Machine-learning estimates, not calculations

1. hafnium dihydride (101) [I4/mmm]/nickel antimonide (10-11) [P63/mmc] stack: ML-predicted r2SCAN+rVV10 ideal work of separation 2.43 J/m²
2. P63/mmc Cr2AlC(0001) on I41/amd Zr9S2(101): ML-predicted r2SCAN+rVV10 ideal work of separation 3.97 J/m²
3. lanthanum monoselenide (100) [Fm-3m]/barium selenide (100) [Fm-3m] stack: ML-predicted r2SCAN+rVV10 (remark: this method failed a lab check: work of separation) ideal work of separation 0.49 J/m²
4. lanthanum (111) in contact with hafnium oxide (001) (baddeleyite type): ML-predicted r2SCAN+rVV10 (remark: this method failed a lab check: a work of adhesion's change between two substrates) ideal work of separation 1.99 J/m²
5. Fm-3m TaC(100) on P63/mmc VP(10-10): ML-predicted r2SCAN+rVV10 ideal work of separation 1.24 J/m²
6. zirconium (0001) in contact with Hf-terminated orthorhombic perovskite-type strontium hafnate (010): ML-predicted r2SCAN+rVV10 (remark: this method failed a lab check: a work of adhesion's change between two substrates) ideal work of separation 2 J/m²
7. copper (100) [Fm-3m]/strontium fluoride (110) [Fm-3m] stack: ML-predicted r2SCAN+rVV10 (remark: this method failed a lab check: work of separation) ideal work of separation 0.46 J/m²
8. P63/mmc Mg(10-11) on Cmcm HfSi2(001): ML-predicted r2SCAN+rVV10 ideal work of separation 2.09 J/m²
9. Fm-3m Au(110) on C2/m CuAl(001): ML-predicted r2SCAN+rVV10 ideal work of separation 2.85 J/m²
10. P63/mmc InGaO3(11-20) on Fm-3m NaBr(110): ML-predicted r2SCAN+rVV10 ideal work of separation 0.77 J/m²
11. P42/mbc SeO2(100) on Pmc21 AlGaN2(100) [wurtzite (11-20)]: ML-predicted r2SCAN+rVV10 ideal work of separation 0.91 J/m²
12. niobium (110) in contact with fluorite-type ceria (111): ML-predicted r2SCAN+rVV10 (remark: this method failed a lab check: a work of adhesion's change between two substrates) ideal work of separation 3 J/m²
13. cobalt aluminide (110) in contact with FeSi-type rhodium silicide (110): ML-predicted r2SCAN+rVV10 (remark: this method has passed no lab check, and failed one on pairs that react) ideal work of separation 3.34 J/m²
14. titanium disulfide (0001) [P-3m1]/platinum(II) sulfide (100) [P42/mmc] stack: ML-predicted r2SCAN+rVV10 ideal work of separation 1.17 J/m²
15. AgMg (110) in contact with B-terminated aluminium diboride-type vanadium diboride (0001): ML-predicted r2SCAN+rVV10 (remark: this method has passed no lab check, and failed one on pairs that react) ideal work of separation 2.74 J/m²
16. sodium sulfide (111) [Fm-3m]/praseodymium bromide (10-10) [P63/m] stack: ML-predicted r2SCAN+rVV10 ideal work of separation 0.24 J/m²
17. platinum (110) [Fm-3m]/SrSi6N8 (110) [Imm2] stack: ML-predicted r2SCAN+rVV10 (remark: this method failed a lab check: work of separation) ideal work of separation 3.35 J/m²
18. gallium phosphide (110) [F-43m]/copper tantalum selenide (110) [P-43m] stack: ML-predicted r2SCAN+rVV10 ideal work of separation 0.85 J/m²
19. Cmcm TaB(001) on P-3m1 SrMg2N2(0001): ML-predicted r2SCAN+rVV10 (remark: this method failed a lab check: work of separation) ideal work of separation 2.59 J/m²
20. P63/mmc Ti(0001) on I-42d CuPN2(110): ML-predicted r2SCAN+rVV10 (remark: this method failed a lab check: work of separation) ideal work of separation 4.67 J/m²
21. tantalum carbide (100) [Fm-3m]/chromium (100) [Im-3m] stack: ML-predicted r2SCAN+rVV10 ideal work of separation 2.52 J/m²
22. HfIr3 (100) [Pm-3m]/Sr3Ti2O7 (001) [I4/mmm] stack: ML-predicted r2SCAN+rVV10 (remark: this method failed a lab check: work of separation) ideal work of separation 2.46 J/m²
23. P63/mmc PtSn(10-10) on R-3m RbHoSe2(10-11): ML-predicted r2SCAN+rVV10 (remark: this method failed a lab check: work of separation) ideal work of separation 0.67 J/m²
24. Ni3Ge (111) [Pm-3m]/LiPd (10-10) [P-6m2] stack: ML-predicted r2SCAN+rVV10 ideal work of separation 3.14 J/m²
25. Pt3Sn(111) on TiC(110) (rock salt structure): ML-predicted r2SCAN+rVV10 (remark: this method has passed no lab check, and failed one on pairs that react) ideal work of separation 3.82 J/m²
26. zinc sulfide (10-10) [P63mc] [4H polytype]/magnesium chloride (0001) [P-3m1] stack: ML-predicted r2SCAN+rVV10 ideal work of separation 0.17 J/m²
27. gallium oxide (0001) [R-3c]/XeF3 (10-1) [P21/c] stack: ML-predicted r2SCAN+rVV10 ideal work of separation 0.57 J/m²
28. cobalt (0001) in contact with titanium disilicide (111) (C49 type): ML-predicted r2SCAN+rVV10 (remark: this method has passed no lab check, and failed one on pairs that react) ideal work of separation 3.88 J/m²
29. P42/n Hf3Ge(100) on Cmcm Pd3S(001): ML-predicted r2SCAN+rVV10 ideal work of separation 4.32 J/m²
30. Pb(001) on Ta2C(0001) (anti-CdI2 structure): ML-predicted r2SCAN+rVV10 (remark: this method has passed no lab check, and failed one on pairs that react) ideal work of separation 2.56 J/m²
31. Nb5Te4 (100) [I4/m]/actinium dihydride (111) [Fm-3m] stack: ML-predicted r2SCAN+rVV10 ideal work of separation 0.6 J/m²
32. Pm-3m ZrRh3(100) on I-4 Ti3Ge(110): ML-predicted r2SCAN+rVV10 ideal work of separation 4.72 J/m²